CaLaPt (space group Cmcm); ML-r2SCAN; ε2^inter(3 eV) 5.25
Ca3AgGa2 (space group P4/mmm); ML-r2SCAN; ε2^inter(3 eV) 7.01
La4AuTeSe2 (space group P2/m); ML-r2SCAN+rVV10; ε2^inter(3 eV) 4.15
GdEr2Sn2Pd4Pb3 (space group P-42m); ML-r2SCAN; ε2^inter(3 eV) 13.4
V3In (space group Pm-3n); ML-r2SCAN; ε2^inter(3 eV) 18.0
Mg5SnAs (space group P4/mmm); ML-r2SCAN; ε2^inter(3 eV) 18.2
MgCu2Zn (space group P4mm); ML-r2SCAN; ε2^inter(3 eV) 10.0
ErIr2Si (space group Pnma); ML-r2SCAN; ε2^inter(3 eV) 15.6